compound  symmetry  case  functional  remark  result
melt-quenched amorphous Si-Ca-Ba-O (cation ratio Si:Ca:Ba = 53:33:14)  -  -  ML-r2SCAN+rVV10  a learned potential made the glass  Young's modulus 65 GPa
BaLuYSn2S  Amm2  -  ML-r2SCAN+rVV10  -  predicted band gap 0.00 eV
melt-quenched amorphous (Sc0.58Al0.42)2O3  -  -  ML-r2SCAN+rVV10  a learned potential made the glass  density 3.56 g/cm³
RbLiP2O6  P2_1/c  -  ML-DFT-r2SCAN  -  hole mass 21.0 m_e
SrAu2F8  P2_1/c  Au_Sr  ML-DFT-HSE06  further charges may be stable  transition level above valence band (0/-1) 3.12 eV
Zn(0001) on a TiO2(001) (anatase structure) substrate  -  -  ML-r2SCAN+rVV10  this method failed a lab check  work of separation 0.62 J/m²
BeNiO3 (13-1) surface  C2/m  -  ML-DFT-r2SCAN  -  ionization energy 6.80 eV
melt-quenched amorphous Zn-Zr-O (cation ratio Zn:Zr = 59:41)  -  -  ML-r2SCAN+rVV10  a learned potential made the glass  density 5.54 g/cm³
AuLi2BiS4  I-42m  Tm on Au's site  ML-DFT-HSE06  further charges may be stable; 4f levels left out  transition level above valence band (+1/0) 0.90 eV
Ca6Al10GaSi8 (11-1) surface  P-1  -  ML-DFT-r2SCAN  -  surface energy 0.80 J/m2
film of Cr3Ni on a-SiO2  -  -  ML-DFT-r2SCAN  a learned potential made the glass; this method failed a lab check  effective work function 4.15 eV
R-3m Ge4As2Te7(0001) on Fm-3m Mg2Sn(111)  -  -  ML-r2SCAN+rVV10 with HSE06 band edges  -  valence offset (film less substrate) -0.41 eV